Estimated by a model fitted to DFT

Li-terminated LiAlO₂(101) (γ-LiAlO2 structure) with a Rh(111) overlayer by ML-predicted r²SCAN+rVV10 (remark: this method failed a lab check: a work of adhesion's change between two substrates) → interfacial work of separation 0.8 J m-2